compound; space group; functional; bulk modulus B [GPa]
monoclinic Ti4La2O11; C2/m; ML-r2SCAN; 151